ML estimates for real and hypothetical materials.

SrHf2O5 (C2, monoclinic) by ML-HSE06 → ε_∞ 3.69
La2Pd2O7 (Fd-3m, cubic) by ML-r2SCAN → shear modulus 76 GPa
ScTi2Mn (Pmmn, orthorhombic) by ML-r2SCAN → bare plasma frequency ω_pl 2.03 eV
Cs2PaSe3 (001) surface (C2/m, monoclinic), from the bulk band edges by ML-HSE06 → VBM depth below vacuum 2.42 eV
MnPt7As2 (101) surface (I4/mmm, tetragonal) by ML-r2SCAN → surface energy per unit area 1.39 J m-2
Sc4SO5 (P-1, triclinic) by ML-r2SCAN → conduction-band effective mass 1.13 mₑ
ZnNi2O3(O2) (C2/m), (31-1) surface by ML-r2SCAN → surface energy per unit area 0.61 J m-2
cubic ZnS(110) with a LiCl(100) overlayer by ML-r²SCAN+rVV10 with HSE06 band edges → valence-band edge of LiCl above that of ZnS -1.85 eV
Zn0.5Cd0.5S0.1875Se0.5625Te0.25/InAs0.375P0.625 on InAs0.5P0.5(001) by ML-HSE06+SOC (remark: this method failed a lab check) → conduction-band edge of InAs0.375P0.625 above that of Zn0.5Cd0.5S0.1875Se0.5625Te0.25 -0.27 eV
Al4Co (I4/m), (120) surface by ML-r2SCAN → work function 4.21 eV
Mg3SO6 (R3, rhombohedral) by ML-r²SCANh → ε_∞ 2.89
amorphous H48Al25C27 at 1.766 g/cm³ by ML-r²SCAN+rVV10 (remark: a learned potential made the glass) → formation energy per atom -0.13 eV atom⁻¹